Estimated by a model fitted to DFT

The Nb_Hf-Te_O complex in m-HfO2 was studied in ML-estimated HSE06 (remark: shallow levels aren't counted), where its ε(-1/-2) − E_V equals 5.53 eV. A pair made of a native oxygen interstitial and the vanadium interstitial in sapphire (Al2O3) was studied in estimated HSE06 (remark: shallow levels aren't counted), where its E(1−/2−) - E_VBM equals 7.21 eV.